In place of calculations or measurements, all entries below give a machine-learned model's estimate of what the named method would yield. Some random noise has been added.

The interfacial work of separation (both surfaces relaxed, impurity retained by the one that binds it more strongly) for lead(001) on yttrium orthosilicate (001) (X2 oxyorthosilicate structure) with O at an areal density of 2.8 nm^-2 trapped beneath the film (remark: not checked against measurements), according to ML-estimated DFT-r2SCAN, is about 0.9 J/m2.
Next is the Ta_i defect at the Ni$_{2}$In$_{3}$ (relaxed from COD 1538148)/silicon(100) interface (remark: an idealized interface), where ML-estimated DFT-r2SCAN puts the segregation energy (minimum dopant energy over interface sites minus its energy within the semiconductor) at -1.5 eV.
For diamond-cubic Ge (Fd-3m) containing the Cu interstitial attached to a dopant-vacancy complex of composition SbV, the ML-estimated DFT-HSE06 neutral-interstitial binding energy is about 3.4 eV.
For reference, the ML-estimated DFT-r2SCAN interfacial segregation energy for substitutional Bi on the Si site at the plane of contact between amorphous TaYO$_{4}$ and silicon(100) (remark: an idealized interface; a learned potential made the glass) is -0.43 eV.
Property: E_b for neutral pair from neutral constituents (positive means attraction); system: a complex of interstitial Co and interstitial Al in Si (silicon); ML-estimated DFT-HSE06 value: about 1.20 eV.
The predicted total binding energy (fully separated minus clustered, neutral charge states throughout) for a single C2S2V defect in diamond-cubic Ge (Fd-3m), using ML-estimated DFT-HSE06, is 5.23 eV.
Within the ML-estimated DFT-HSE06 approximation, the binding energy (positive if they attract) (between neutral defects) for a nearest-neighbor Ta_Si–Sn_Si pair in diamond cubic Si (Fd-3m, no. 227) takes the value 0.9 eV.
With ML-estimated DFT-HSE06, the association energy for neutral pair from neutral constituents (positive means attraction) for a pair made of a Zr interstitial defect and a Ni interstitial defect (Zr_i–Ni_i) in zinc-blende GaAs is about 0.99 eV.
Our ML-estimated r²SCAN+rVV10 estimate of the film-substrate work of separation (including relaxation, with the impurity remaining on the surface where it is more stable) for the aluminum(111)/Nb-ended niobium diboride (0001) (aluminium diboride structure) interface after the addition of a sheet density of 5.2e14 Cr atoms per cm² (remark: this method has passed no lab check, and failed one on pairs that react) is 4.1 J/m2.
ML-estimated DFT-HSE06 binding energy (positive if they attract) (between neutral defects) for the Na–Ag complex ($\mathrm{Na_{i}}$–$\mathrm{Ag_{i}}$) in Ge: 0.90 eV.
